two-layer Au₂Se₅
functional: ML-r²SCAN+rVV10
remark: this method failed a lab check
work of separation W_sep: 0.336 J m-2

ordered Ba₀.₅Ca₀.₅WO₄ (#119)
functional: ML-r2SCAN meta-GGA
m_h*: 4.2 mₑ

MgGe₃O₇ (#148), neutral vacant O site, in the oxygen-rich limit
functional: ML-r2SCAN meta-GGA
E_f: 4.58 eV

amorphous Ge55Te24Se21
functional: ML-r²SCAN with HSE06's shift
remark: a learned potential made the glass; this method failed a lab check
estimated Tauc bandgap E_g: 0.44 eV

AgGaPd₄ (#115)
functional: ML-optB86b-vdW
estimated E_gap: 0.00 eV

WSi-ended W₅Si₃(110)/Sn(100) interface
functional: ML-r²SCAN+rVV10
remark: this method failed a lab check
W_sep: 2.61 J m-2

AlSiON glass (20.1 at.% Al, 17.8 at.% Si, 54.6 at.% O and 7.4 at.% N)
functional: ML-r2SCAN meta-GGA
remark: a learned potential made the glass
formation energy per atom (ΔE_f): -2.75 eV atom⁻¹

LiTiBi₂PO₈ (#6), (001) surface
functional: ML-r²SCAN+rVV10
surface energy γ: 0.77 J m-2

Al₂BiSb (#122), substitutional Pt impurity at the Al site, under the most favorable growth conditions for the defect
functional: ML-r²SCAN+rVV10 with HSE06 band edges
remark: further charges may be stable
formation energy for E_F in the middle of the band gap: 3.39 eV

ordered Sr₀.₂₅Ca₀.₇₅O (#166), substitutional F impurity at the O site
functional: ML-HSE06 hybrid DFT
remark: further charges may be stable
donor level (+1/0) above E_v: 5.09 eV

LaCuTeSe (#14)
functional: ML-r²SCAN and r²SCAN+rVV10
total (electronic + ionic) dielectric constant: 20.5

Ge-Si-Se glass (31 at.% Si and 10 at.% Se, balance Ge)
functional: ML-r2SCAN meta-GGA
remark: a learned potential made the glass
static dielectric constant ε_0: 18.3

Hf2Ru6C (Fm-3m)
functional: ML-r2SCAN meta-GGA
plasma energy ħω_p: 5.31 eV

GaCr₂O₆ (#35)
functional: ML-r²SCAN+U
formation energy: -1.90 eV atom⁻¹

AlAs₁₋ₓPₓ (x = 0.3125)/AlₓGa₁₋ₓP (x = 0.125) heterojunction (substrate: GaP(001))
functional: ML-HSE06 + spin-orbit coupling
remark: this method failed a lab check
valence band offset E_v(first layer) − E_v(second layer): 0.01 eV

Ni(001) on In2O3(110) (bixbyite structure)
functional: ML-r²SCAN+rVV10 with HSE06 band edges
Φ_Bn: -0.17 eV